| crystal | space group | case | functional | remark | result |
|---|---|---|---|---|---|
| AgBa₂GaO₄ | I4̄2m | Ba_Ag center | ML-r2SCAN with HSE06 band edges | further charges may be stable | transition level above valence band (+1/0) 3.1 eV |
| Ta3Cu8Ag3Pd2Au15 | Fmmm | - | ML-r²SCAN | - | shear modulus 41 GPa |
| VH2 on GaP(110) | - | - | ML-r2SCAN with HSE06 band edges | this method failed a lab check | electron barrier 1.0 eV |
| Ba₃Sr₅Ca₄In₂ | P3̄ | - | ML-r²SCAN | - | bulk modulus 14 GPa |
| CaPd₂Mg₆ | P6/mmm | - | ML-r²SCAN | - | plasma frequency 5.7 eV |
| GeCO₄(011̄1) slab | P3₁21 | from the bulk band edges | ML-r²SCAN | - | ionization energy 8.9 eV |
| P4₂/mnm IrO₂ (110) on Pnnm FeSe₂ (001) | - | - | ML-r2SCAN+rVV10 | this method failed a lab check | work of separation 1.6 J/m² |
| BaMg₂Ga₆ | Immm | - | ML-r²SCAN | - | bulk modulus 52 GPa |